- Cd2Nb3B4(01-11) in #164: ML-DFT-PBEsol work function 4.29 eV
- Mg2Si2AsP3 in #5, aluminum substituting for silicon (Al_Si): ML-r2SCAN with HSE06 band edges (remark: further charges may be stable) transition level above valence band (+1/0) 0.08 eV
- SnIn2O5 in #15: ML-r2SCAN+rVV10 energy of formation -1.87 eV per atom
- SnZnAuZr in #47: ML-DFT-r2SCAN plasma frequency 5.03 eV